the PbZrO3/Ba0.5Sr0.5Zr0.75Sn0.25O3 heterojunction on a (001) SrTiO3 substrate was studied in an ML model of a dielectric-dependent hybrid with spin–orbit coupling (remark: this method failed a lab check), where its band offset VBM(PbZrO3) − VBM(Ba0.5Sr0.5Zr0.75Sn0.25O3) equals 1.42 eV.
monolayer WS2 on ZrN(100) was studied in ML-r2SCAN+rVV10 with HSE06 band edges (remark: this method failed a lab check), where its φBn equals 0.20 eV.